Learned estimates of DFT results for materials that may not exist (not calculations).

With ML-r2SCAN, we obtain for the (010) surface of Na15CuCr15NbO48 (P1) a surface energy γ of 0.44 J/m^2.